| formula | functional | remark | work of separation [J m⁻²] |
|---|---|---|---|
| ZrS₂(0001)/Sr₂PdO₃(001) interface | ML-r2SCAN+rVV10 | this method failed a lab check | 0.62 |
| Cu₆Sn₅(100)/BaMg₂As₂(0001) interface | ML-r2SCAN+rVV10 | this method failed a lab check | 1.15 |
| BeO(101̄0)/K₂Te(110) interface | ML-r2SCAN+rVV10 | this method failed a lab check | 0.55 |
| LuIr₂(100)/NaI(100) interface | ML-r2SCAN+rVV10 | this method failed a lab check | 0.87 |
| MgTe₂O₅(110)/ZnO(101̄0) interface | ML-r2SCAN+rVV10 | this method failed a lab check | 1.03 |
| Sr₂Nb₅O₉(001)/rhombohedral GeTe(112̄0) interface, fit 2 | ML-r2SCAN+rVV10 | this method failed a lab check | 0.92 |
| ScB₁₂(111)/β-W(100) interface | ML-r2SCAN+rVV10 | this method failed a lab check | 6.38 |
| AlGaAs₂(100) [zincblende (110)]/ScVO₄(101) interface | ML-r2SCAN+rVV10 | this method failed a lab check | 0.74 |
| MoSe₂(0001)/HfB₂(101̄1) interface | ML-r2SCAN+rVV10 | this method failed a lab check | 0.73 |
| Cmcm Zr3AlN(021) on I-4 Cu2ZnSnS4(100) | ML-r2SCAN+rVV10 | this method failed a lab check | 3.13 |
| hexagonal Co(101̄0)/YPt₂(100) interface, fit 2 | ML-r2SCAN+rVV10 | this method failed a lab check | 3.50 |
| Na₂S₅(110)/Li₂AgSb(110) interface | ML-r2SCAN+rVV10 | this method failed a lab check | 0.69 |
| TiN(100)/YPt₃(110) interface, fit 2 | ML-r2SCAN+rVV10 | this method failed a lab check | 2.67 |
| Fm-3m RbH(100) on F-43m ZrCoBi(110) | ML-r2SCAN+rVV10 | this method failed a lab check | 0.82 |
| Ni(111)/InAs(110) interface, fit 2 | ML-r2SCAN+rVV10 | this method failed a lab check | 2.04 |
| YB₂(112̄0)/Ni₃Sn₄(201̄) interface | ML-r2SCAN+rVV10 | this method failed a lab check | 2.52 |
| BaO₂(001)/IrO₂(100) interface | ML-r2SCAN+rVV10 | this method failed a lab check | 0.80 |
| V(111)/NaHF₂(112̄0) interface, fit 3 | ML-r2SCAN+rVV10 | this method failed a lab check | 0.87 |
| BeSe(110)/Si(110) interface | ML-r2SCAN+rVV10 | this method failed a lab check | 1.49 |
| PrSF(001)/LuNbO₄(110) interface | ML-r2SCAN+rVV10 | this method failed a lab check | 0.79 |
| Na(110)/AlGaN₂(100) [wurtzite (11-20)] interface | ML-r2SCAN+rVV10 | this method failed a lab check | 1.00 |
| SnO₂(100)/HfMo₂(110) interface | ML-r2SCAN+rVV10 | this method failed a lab check | 4.70 |
| YScO₃(110)/monoclinic ZrO₂(111) interface | ML-r2SCAN+rVV10 | this method failed a lab check | 2.07 |
| CsF(100)/BeTe(110) interface | ML-r2SCAN+rVV10 | this method failed a lab check | 0.16 |
| As₂S₃(010)/NbRuSb(110) interface | ML-r2SCAN+rVV10 | this method failed a lab check | 1.55 |
| PbCl₂(001)/Rb₂PtS₂(001) interface | ML-r2SCAN+rVV10 | this method failed a lab check | 0.60 |
| AlGa₃N₄(010) [wurtzite (11-20)]/Cu₂O(110) interface | ML-r2SCAN+rVV10 | this method failed a lab check | 1.85 |
| AlP(110)/CsH(100) interface | ML-r2SCAN+rVV10 | this method failed a lab check | 0.31 |
| GaP(110)/Sc₂S₃(111) interface | ML-r2SCAN+rVV10 | this method failed a lab check | 0.81 |
| InP(110)/SrTiO₃(100) interface | ML-r2SCAN+rVV10 | this method failed a lab check | 0.62 |
| Al(100)/Ti₅Si₃(0001) interface | ML-r2SCAN+rVV10 | this method failed a lab check | 3.09 |
| InAs(100)/TmTl(110) interface | ML-r2SCAN+rVV10 | this method failed a lab check | 1.68 |